# Estimates from a network trained on simulations for real and hypothetical materials (not first-principles results)

Q: What does ML-r2SCAN give for Ba2Rh3NiGe4 (P-4m2, #115)?
A: The lowest-energy plasmon is 12.5 eV.

Q: What does ML-r2SCAN+rVV10 give for Ge3S5 (P21)?
A: The vibrational free energy at 50 K is 40.5 meV atom⁻¹.